| Formula | Theory | Remark | Work of separation [J/m²] |
|---|---|---|---|
| Cmmm Nb5B6(010) on Fm-3m PbSe(110) | ML-r2SCAN+rVV10 | this method failed a lab check | 2.4 |
| Sc2Te3(001) covered by Bi(0001) | ML-r2SCAN+rVV10 | this method failed a lab check | 0.3 |
| zinc-blende BN(110) covered by KLuS2(0001) | ML-r2SCAN+rVV10 | this method failed a lab check | 0.3 |
| CrN(100) covered by BaSnO3(100) | ML-r2SCAN+rVV10 | this method failed a lab check | 3.0 |